| compound | symmetry | case | theory | remark | result |
|---|---|---|---|---|---|
| YFeGeO5 | C2/c | - | ML-r²SCAN | without LO-TO splitting | highest optical phonon frequency at Γ 820 1/cm |
| CoPtN | P4/mmm | interchange of one Pt atom and one Co atom, charge: 0 | ML-r²SCAN | - | formation energy of a pair of neighbouring anti-site defects 1.58 eV |
| Be2Zn4Sb3As | P-1 | - | ML-r2SCAN+rVV10 | - | estimated Eg 0.11 eV |
| apatite-type Sr5(AsO4)3Cl | - | H in an interstitial position | an ML model of the study of a defect (r2SCAN, against HSE06's band edges, with one trapped carrier's self-interaction removed) | further charges may be stable | defect formation energy for a midgap Fermi level, minimized over the allowed atomic chemical potentials 0.75 eV |
| amorphous Mg0.44Zr0.31Hf0.16Ta0.09O1.605 | - | - | ML-r2SCAN+rVV10 | a learned potential made the glass | volumetric mass density 5.81 g/cm^3 |
| Yb3Si5 on diamond(110) | - | - | ML-r²SCAN | - | areal energy density of the interface 4.15 J/m^2 |
| monoclinic SrBi2O4(100)/cubic Si(111) stack, coincidence cell 3 | - | - | ML-r2SCAN+rVV10 with HSE06 band edges | - | valence band offset ΔEv (positive if lower in the substrate) -1.97 eV |
| NbV3Ga2 | C2/m | - | ML-r²SCAN | - | bulk elastic modulus 146 GPa |